Surrogate-model predictions

{"formula": "β-Ga2O3", "sg": "C2/m, no. 12", "case": "Sr_Ga-Fe_Ga", "xc": "ML-predicted HSE06", "pairing energy ((Fe_Ga–Sr_Ga)⁺ formed from Fe_Ga⁺ + Sr_Ga⁰, positive means attraction) [eV]": 0.55}
{"formula": "Si2N2O", "sg": "Cmc2_1, no. 36", "case": "Cr_i-Zn_Si", "xc": "ML-predicted HSE06", "pairing energy ((Zn_Si–Cr_i)⁻ formed from Zn_Si²⁻ + Cr_i⁺, positive means attraction) [eV]": 2.35}
{"formula": "alpha-quartz SiO2", "case": "Hf_Si-As_Si", "xc": "ML-HSE06", "pairing energy ((As_Si–Hf_Si)⁻ formed from As_Si⁻ + Hf_Si⁰, positive means attraction) [eV]": 0.81}
{"formula": "wurtzite ZnO", "sg": "P6_3mc, no. 186", "case": "S_O-I_O", "xc": "estimated HSE06", "pairing energy (neutral pair from neutral constituents, positive means attraction) [eV]": 0.09}
{"formula": "C", "sg": "Fd-3m", "case": "Sn on C's site next to interstitial Na", "xc": "ML-HSE06", "pairing energy ((Sn_C–Na_i)⁺ formed from Sn_C⁰ + Na_i⁺, positive means attraction) [eV]": 0.03}
{"formula": "monoclinic ZrO2", "sg": "P21/c", "case": "In on Zr's site next to Si on Zr's site", "xc": "surrogate HSE06", "pairing energy ((In_Zr–Si_Zr)²⁺ formed from In_Zr⁺ + Si_Zr⁺, positive means attraction) [eV]": 0.48}
{"formula": "wurtzite GaN", "sg": "P6_3mc, no. 186", "case": "O_i-Ge_Ga", "xc": "ML-estimated HSE06", "pairing energy (Fermi energy at the conduction band edge, positive means attraction) [eV]": 0.89}
{"formula": "monoclinic HfO2", "sg": "P2_1/c, no. 14", "case": "Na_i-Ca_Hf", "xc": "ML-estimated HSE06", "pairing energy ((Ca_Hf–Na_i)⁻ formed from Ca_Hf²⁻ + Na_i⁺, positive means attraction) [eV]": 0.77}
{"formula": "diamond cubic Si", "sg": "Fd-3m, no. 227", "case": "Mn_i-Cr_i", "xc": "ML-predicted HSE06", "pairing energy (neutral pair from neutral constituents, positive means attraction) [eV]": 0.93}
{"formula": "4H-SiC", "case": "Li_i-P_Si", "xc": "ML-predicted HSE06", "pairing energy ((P_Si–Li_i)²⁺ formed from P_Si⁺ + Li_i⁺, positive means attraction) [eV]": -0.43}
{"formula": "2H-WS2", "case": "Fe_i-As_W", "xc": "surrogate HSE06", "pairing energy ((As_W–Fe_i)⁺ formed from As_W⁻ + Fe_i²⁺, positive means attraction) [eV]": 1.34}
{"formula": "zinc-blende SiGe", "sg": "F-43m", "case": "interstitial Be next to interstitial Co, an ordered alloy", "xc": "ML-HSE06", "pairing energy ((Be_i–Co_i)⁰ formed from Be_i⁰ + Co_i⁰, positive means attraction) [eV]": 0.47}
{"formula": "cubic Sc2O3", "sg": "Ia-3, no. 206", "case": "Li_i-B_Sc", "xc": "surrogate HSE06", "pairing energy ((B_Sc–Li_i)³⁺ formed from B_Sc²⁺ + Li_i⁺, positive means attraction) [eV]": 0.45}
{"formula": "cubic GaAs", "case": "In_Ga-Ag_Ga", "xc": "ML-estimated HSE06", "pairing energy ((Ag_Ga–In_Ga)²⁻ formed from Ag_Ga²⁻ + In_Ga⁰, positive means attraction) [eV]": -0.03}
{"formula": "zinc-blende InP", "sg": "F-43m, no. 216", "case": "Na_i-P_In", "xc": "surrogate HSE06", "pairing energy ((P_In–Na_i)²⁺ formed from P_In⁺ + Na_i⁺, positive means attraction) [eV]": -0.16}
{"formula": "corundum (Al2O3)", "case": "Fe_i-Ga_Al", "xc": "ML-estimated HSE06", "pairing energy ((Ga_Al–Fe_i)³⁺ formed from Ga_Al⁰ + Fe_i³⁺, positive means attraction) [eV]": 0.1}
{"formula": "HfZrO4", "sg": "Pc", "case": "Ge on Hf's site next to interstitial Li, an ordered alloy", "xc": "ML-predicted HSE06", "pairing energy (Fermi energy at mid-gap, positive means attraction) [eV]": 0.52}
{"formula": "CuAu-I ordered InGaAs2", "sg": "P-4m2, no. 115", "case": "Nb_Ga-C_In, an ordered alloy", "xc": "estimated HSE06", "pairing energy ((C_In–Nb_Ga)⁺ formed from C_In⁺ + Nb_Ga⁰, positive means attraction) [eV]": 0.35}
{"formula": "bixbyite In2O3", "sg": "Ia-3", "case": "Ga on In's site next to interstitial Li", "xc": "estimated HSE06", "pairing energy (neutral pair from neutral constituents, positive means attraction) [eV]": 0.21}
{"formula": "beta-Si3N4", "sg": "P63/m", "case": "Ge on Si's site next to Na on Si's site", "xc": "ML-estimated HSE06", "pairing energy (neutral pair from neutral constituents, positive means attraction) [eV]": 0.21}
{"formula": "molybdenite (MoS2)", "sg": "P6_3/mmc, no. 194", "case": "Y_Mo-La_Mo", "xc": "ML-predicted HSE06", "pairing energy (neutral pair from neutral constituents, positive means attraction) [eV]": 1.06}
{"formula": "tetragonal rutile SnO2", "case": "F_i-Mg_Sn", "xc": "surrogate HSE06", "pairing energy ((Mg_Sn–F_i)⁺ formed from Mg_Sn⁺ + F_i⁰, positive means attraction) [eV]": 1.21}
{"formula": "rutile (TiO2)", "case": "C_i-Sr_Ti", "xc": "surrogate HSE06", "pairing energy (neutral pair from neutral constituents, positive means attraction) [eV]": 4.13}
{"formula": "bromellite (BeO)", "case": "F_i-Co_i", "xc": "ML-predicted HSE06", "pairing energy ((Co_i–F_i)⁴⁻ formed from Co_i⁻ + F_i³⁻, positive means attraction) [eV]": 0.38}
{"formula": "hexagonal BN", "case": "Na_B-Mg_B", "xc": "ML-estimated HSE06", "pairing energy ((Mg_B–Na_B)⁰ formed from Mg_B⁰ + Na_B⁰, positive means attraction) [eV]": 2.26}
{"formula": "hexagonal La2O3", "sg": "P-3m1, no. 164", "case": "O_La-Ca_La", "xc": "surrogate HSE06", "pairing energy ((Ca_La–O_La)²⁻ formed from Ca_La⁻ + O_La⁻, positive means attraction) [eV]": 0.25}
{"formula": "tetragonal SrTiO3", "sg": "I4/mcm, no. 140", "case": "v_Sr-As_O", "xc": "estimated HSE06", "pairing energy ((As_O–v_Sr)³⁺ formed from As_O⁵⁺ + v_Sr²⁻, positive means attraction) [eV]": 2.06}
{"formula": "diamond-cubic Ge", "sg": "Fd-3m, no. 227", "case": "Si_Ge-F_Ge", "xc": "ML-estimated HSE06", "pairing energy ((F_Ge–Si_Ge)⁰ formed from F_Ge⁰ + Si_Ge⁰, positive means attraction) [eV]": 0.44}